Surrogate-model predictions for materials that may not exist (not first-principles results):

Ba0.5Sr0.5ZrO3/Ba0.5Pb0.5HfO3 interface, strained to KTaO3 (001) | an ML model of a dielectric-dependent hybrid with spin–orbit coupling (remark: this method failed a lab check) | conduction band lineup (second layer measured from the first layer) -0.78 eV